Within ML-r2SCAN+rVV10, NaRbSe (P4/nmm, no. 129) is found to have a Poisson ratio (ν) of 0.270. Au₅Ca₄Pt₃ (Cm, no. 8) was studied in ML-r²SCAN, where its Poisson ratio (ν) equals 0.352. Within ML-r²SCAN, CaCdTl (P6₃/mmc, no. 194) is found to have a Poisson ratio (ν) of 0.262. Within ML-r²SCAN, Cr₇N₄Sr (P2/m, no. 10) is found to have a Poisson ratio (ν) of 0.198. Within ML-r²SCAN, Ca₆La₅Pd₄Ti₂ (P1, no. 1) is found to have a Poisson ratio (ν) of 0.316. Within ML-r²SCAN, Ba₆CuMg₅ (Cmmm, no. 65) is found to have a Poisson ratio (ν) of 0.246. Cr₄CuHgS₈ (F-43m, no. 216) was studied in ML-r²SCAN, where its Poisson ratio (ν) equals 0.345. AcCuGaInSe₄ (I-42d, no. 122) was studied in ML-r²SCAN, where its Poisson ratio (ν) equals 0.319. MnNiSc₄ (P4/mmm, no. 123) was studied in ML-r²SCAN, where its Poisson ratio (ν) equals 0.269. KSe₃W₃ (P6₃/m, no. 176) was studied in ML-r²SCAN, where its Poisson ratio (ν) equals 0.267. AlCdTe₃ (P-1, no. 2) was studied in ML-r2SCAN+U, where its Poisson ratio (ν) equals 0.285. CdO₆Pt₂Zn (Cmmm, no. 65) was studied in ML-r2SCAN+U, where its Poisson ratio (ν) equals 0.366. Within ML-r²SCAN, Cd4OBr6 (P42/nmc) is found to have a Poisson ratio (ν) of 0.324. Within ML-r²SCAN, BiCa₅Ti₂ (I4/mcm, no. 140) is found to have a Poisson ratio (ν) of 0.244. Ca2AgAl7 (P-4m2) was studied in ML-r²SCAN, where its Poisson ratio (ν) equals 0.256. Within ML-r2SCAN+rVV10, CuPaTe₄Tl (P2₁/m, no. 11) is found to have a Poisson ratio (ν) of 0.270.